ML estimates for real and hypothetical materials.

rhombohedral Sr$_3$Ca$_9$N$_8$ (#148) / ML-r²SCAN, quasi-harmonic to first order / mean linear thermal expansion at 300 K by r2SCAN 11.3 10⁻⁶/K